Approximate values from a learned model for real and hypothetical materials (not calculations)

Cs6Na6SbAs9O31 (space group P2221) | ML-DFT (r2SCAN) | formation energy from the elements: -1.73 eV/atom
TlPr4Te3 (space group I4/mmm) | ML-r2SCAN+rVV10 | formation energy from the elements: -1.47 eV/atom
MnZrSe3 (space group P-31c) | ML-r2SCAN+rVV10 | formation energy from the elements: -1.28 eV/atom
Mg2CrRh3 (space group Cmmm) | ML-DFT (r2SCAN) | formation energy from the elements: -0.40 eV/atom
Cr2(OH)3Cl3 (space group P4/mmm) | ML-r2SCAN+U | formation energy from the elements: -1.46 eV/atom
Mn2MoO5 (space group P-1) | ML-r2SCAN+U | formation energy from the elements: -2.04 eV/atom
Mg6Sc3Al3V2Ru3 (space group P4/mmm) | ML-DFT (r2SCAN) | formation energy from the elements: -0.30 eV/atom
In6SnTe10 (space group C2) | ML-r2SCAN+rVV10 | formation energy from the elements: -0.38 eV/atom
EuZn10Ni6Au3 (space group Ibam) | ML-DFT (r2SCAN) | formation energy from the elements: -0.26 eV/atom
NiIr (space group Pmmn) | ML-DFT (r2SCAN) | formation energy from the elements: 0.05 eV/atom
HfCuAu (space group P4/nmm) | ML-DFT (r2SCAN) | formation energy from the elements: -0.35 eV/atom
Li2SrSn2Te4 (space group R-3m) | ML-hybrid DFT (HSE06) | formation energy from the elements: -0.93 eV/atom